Machine-learning estimates, not calculations

When a film of ScAlN2(010) (Pmc21) [wurtzite (10-10)] on BaMgF4(010) (Cmc21) is calculated with estimated r2SCAN+rVV10, the ideal work of separation is 0.93 J/m2. When a film of NiB(110) (Cmcm) on Cu2CdSiS4(010) (Pmn21) is calculated with estimated r2SCAN+rVV10 (remark: this method failed a lab check: work of separation), the ideal work of separation is 1.28 J/m2. We ran estimated r2SCAN+rVV10 on a film of Cu2SnTe3(101) (Imm2) on ZnSb(001) (Pbca) (remark: this method failed a lab check: work of separation) and found that its ideal work of separation is 0.7 J/m2. We ran estimated r2SCAN+rVV10 on a film of ZnGa2O4(110) (Fd-3m) on Mg2GeO4(110) (Fd-3m) and found that its ideal work of separation is 4.35 J/m2. When a film of Cs2Se3(110) (Cmc21) on Ba2NF(01-12) (R-3m) is calculated with estimated r2SCAN+rVV10, the ideal work of separation is 0.46 J/m2. When a film of CaF2(110) (Fm-3m) on GeTe(100) (Fm-3m) is calculated with estimated r2SCAN+rVV10, the ideal work of separation is 0.29 J/m2. We ran estimated r2SCAN+rVV10 on a film of ZrCoBi(100) (F-43m) on ZnIn2Te4(100) (I-4) and found that its ideal work of separation is 1.39 J/m2. When a film of SrTl(111) (Pm-3m) on Pt(110) (Fm-3m) is calculated with estimated r2SCAN+rVV10, the ideal work of separation is 3.19 J/m2. We ran estimated r2SCAN+rVV10 on a film of TaN(100) (Fm-3m) on CdSnP2(101) (I-42d) (remark: this method failed a lab check: work of separation) and found that its ideal work of separation is 1.28 J/m2. We ran estimated r2SCAN+rVV10 on a film of LaCd(110) (Pm-3m) on Ho2O2Se(01-11) (P-3m1) (remark: this method failed a lab check: work of separation) and found that its ideal work of separation is 1.5 J/m2. When Cmc21 Si2N2O(100) on Fm-3m K2Se(110) is calculated with estimated r2SCAN+rVV10, the ideal work of separation is 1.31 J/m2. When Pa-3 CuS2(110) on R32 Ni3Se2(01-12) is calculated with estimated r2SCAN+rVV10, the ideal work of separation is 1.54 J/m2. We ran estimated r2SCAN+rVV10 on a film of FeNi3(110) (Pm-3m) on Fe(110) (Im-3m) and found that its ideal work of separation is 4.63 J/m2. We ran estimated r2SCAN+rVV10 on a film of Ta2B(101) (I4/mcm) on Ca2Ge(001) (Pnma) (remark: this method failed a lab check: work of separation) and found that its ideal work of separation is 2.09 J/m2. When a film of InP(111)A (F-43m) on RbSmS2(0001) (R-3m) is calculated with estimated r2SCAN+rVV10, the ideal work of separation is 0.27 J/m2. We ran estimated r2SCAN+rVV10 on a film of Pd(110) (Fm-3m) on ZrNi3(10-10) (P63/mmc) and found that its ideal work of separation is 4.34 J/m2.